Predictions of a model fitted to DFT for known or invented materials:

Calculations on GePtSe₄ [C2/m] (at 300 K) with ML-r²SCAN+rVV10 yield a median speed (heat carriers) of 2.49 km/s.